Estimated by a model fitted to DFT

## ferroelectric orthorhombic HfO2, carbon substituting for hafnium paired with an interstitial fluorine atom (C_{Hf}–F_{i})
ML-HSE results
E_b ((C_{Hf}–F_{i})• from C_{Hf}• + F_{i}×, isolated defects minus complex): 1.23 eV

## hexagonal GaN [No. 186], iron interstitial migration, wurtzite, triply positive
estimated r²SCAN results
migration barrier: 1.51 eV

## bixbyite In2O3 [No. 206], calcium substituting for indium paired with calcium substituting for indium (CaIn–CaIn)
ML-estimated HSE results
remark: shallow levels aren't counted
(0/1−) CTL above the VBM: 1.18 eV

## monoclinic ZrO2 [P21/c], As on O's site next to interstitial Na
ML-estimated HSE results
remark: shallow levels aren't counted
(6+/4+) CTL below the CBM: 3.51 eV

## α-Al2O3, sulfur substituting for oxygen paired with antimony substituting for aluminum (SO–SbAl)
ML-estimated HSE results
E_b ((S_{O}–Sb_{Al})× from S_{O}× + Sb_{Al}×, isolated defects minus complex): 0.67 eV

## C [Fd-3m], S on C's site next to interstitial Cr
ML-estimated HSE results
E_b ((S_{C}–Cr_{i})••• from S_{C}•• + Cr_{i}•, isolated defects minus complex): -1.59 eV

## w-AlN, boron substituting for aluminum paired with tantalum substituting for aluminum (BAl–TaAl)
surrogate HSE results
E_b (neutral defects, isolated defects minus complex): 0.5 eV

## 4H-SiC [P63mc], Zn on C's site next to Zn on C's site
ML-estimated HSE results
E_b ((Zn_{C}–Zn_{C})• from Zn_{C}× + Zn_{C}•, isolated defects minus complex): 1.52 eV

## monoclinic HfZrO4 [No. 7], sodium substituting for hafnium paired with an interstitial hydrogen atom (Na_{Hf}–H_{i}), ordered mixed crystal
estimated HSE results
E_b ((Na_{Hf}–H_{i})•• from Na_{Hf}• + H_{i}•, isolated defects minus complex): 0.36 eV

## α-SnO [No. 129], potassium substituting for tin paired with tellurium substituting for oxygen (KSn–TeO)
surrogate HSE results
remark: shallow levels aren't counted
(1+/0) CTL above the VBM: 0.31 eV

## zinc-blende SiGe [No. 216], boron substituting for silicon paired with an interstitial carbon atom (B_{Si}–C_{i}), ordered mixed crystal
ML-estimated HSE results
E_b (Fermi energy at the conduction band edge, isolated defects minus complex): 0.49 eV

## tetragonal SrTiO3, gallium substituting for strontium paired with molybdenum substituting for strontium (GaSr–MoSr)
ML-predicted HSE results
remark: shallow levels aren't counted
(5+/4+) CTL above the VBM: 1.33 eV

## rhombohedral LiTaO3 [No. 161], gold interstitial migration, rhombohedral, triply positive
surrogate r²SCAN results
migration barrier: 2.15 eV

## rhombohedral YOF [No. 166], arsenic interstitial migration, rhombohedral, singly negative
estimated r²SCAN results
migration barrier: 1.2 eV

## diamond cubic Si [No. 227], substitutional sulfur paired with an interstitial iron atom (S_{Si}–Fe_{i})
surrogate HSE results
remark: shallow levels aren't counted
(1+/0) CTL above the VBM: 0.68 eV

## α-quartz SiO2, iron substituting for silicon paired with an interstitial vanadium atom
ML-estimated HSE results
E_b ((Fe_{Si}–vanadium_{i})′ from Fe_{Si}′ + vanadium_{i}×, isolated defects minus complex): 0.89 eV